Surrogate-model predictions

orthorhombic IrSi(011)/tetragonal Pd4Se(100)
functional: ML-r²SCAN+rVV10
work per unit area to separate the interface into two free surfaces: 3.62 J/m^2

P-62m TaN(10-11) on I-42d AgAlSe2(101)
functional: ML-r²SCAN+rVV10
remark: this method failed a lab check: work of separation
work per unit area to separate the interface into two free surfaces: 1.47 J/m^2

P63/m Nb3S4(10-10) on F-43m InSb(110)
functional: ML-r²SCAN+rVV10
remark: this method failed a lab check: work of separation
work per unit area to separate the interface into two free surfaces: 1.15 J/m^2

tetragonal Nb5Te4(110)/TiSi2(111) (Fddd)
functional: ML-r²SCAN+rVV10
work per unit area to separate the interface into two free surfaces: 0.95 J/m^2

P4/nmm CuMnAs(100) on I41/amd YVO4(100)
functional: ML-r²SCAN+rVV10
remark: this method failed a lab check: work of separation
work per unit area to separate the interface into two free surfaces: 0.87 J/m^2

cubic Ir(111)/cubic InP(111)B
functional: ML-r²SCAN+rVV10
remark: this method failed a lab check: work of separation
work per unit area to separate the interface into two free surfaces: 3.4 J/m^2

cubic Si(110)/rhombohedral Sr2NI(0001)
functional: ML-r²SCAN+rVV10
work per unit area to separate the interface into two free surfaces: 0.51 J/m^2

I4/mcm Ta2Ni(101) on R-3m PtCoO2(0001)
functional: ML-r²SCAN+rVV10
work per unit area to separate the interface into two free surfaces: 6.91 J/m^2